Machine-learning estimates for possibly hypothetical materials (not simulated directly)

ML-DFT-r2SCAN predicts that Bi(AuF4)3 (P63/m) has a static dielectric constant of 8.

ML-DFT-r2SCAN gives Au2 Pd3 Pr1 (P6/mmm) a resistivity at 300 K of 21 μΩ cm.

ML-r2SCAN+rVV10 gives the Cd4 Ge3 Mn2 S18 Zn9 (01-12) surface (P3m1) (from the bulk band edges) an ionization potential of 5.3 eV.

ML-DFT-r2SCAN gives a neutral Zr vacancy in La4ZrN4 (R-3m) (Zr-rich) a formation energy of 3.7 eV.